# A fitted model's guesses (not simulated directly)

AlTm$_2$Si$_2$ in Immm, (0 1 3) slab / ML-r²SCAN / meta-GGA (r2SCAN) adsorption energy for *H -0.55 eV
Bi$_4$Sn$_3$In$_4$As$_2$ in P$\bar{3}$1m / ML-r2SCAN+rVV10 / ΔE$_f$ 0.03 eV per atom
CuSr$_4$ in Pm$\bar{3}$m, (1 0 0) slab / ML-r²SCAN / WF 2.62 eV
AuZr$_4$N$_3$ in P6$_3$/mmc / ML-r²SCAN / predicted bandgap energy 0.00 eV
BaBe3O4 in P6322 / ML-r²SCAN / electron band mass 0.60 m_e
ThAgI$_6$ in C2/m / ML-r2SCAN+rVV10 / effective hole mass 1.11 m_e
CoBi$_{12}$O$_{20}$ in I23, lead incorporated on the bismuth sublattice / ML-r2SCAN with HSE06 band edges (remark: further charges may be stable) / (0/+) level relative to the valence band maximum 0.72 eV
Ga-doped Ag at 700 K / ML-r²SCAN / intergranular segregation free energy -0.19 eV
HfGaSe$_3$ in C2/m / ML-r2SCAN+rVV10 (remark: without LO-TO splitting) / maximum zone-center phonon frequency (no LO-TO splitting) 276 cm-1
Mg3Cu8Ga in R3m / ML-r²SCAN / Drude plasma frequency 6.09 eV
Rb$_3$AuO(100) grown on PbSe(100) / ML-r2SCAN+rVV10 (remark: this method failed a lab check) / ideal work of separation (W$_{sep}$) 0.70 J/m^2
Cd$_6$Zn$_3$Ca$_2$Se$_8$S$_3$ in Pmm2, neutral selenium vacancy, at the Se-rich extreme / ML-r²SCAN / energy of formation 2.79 eV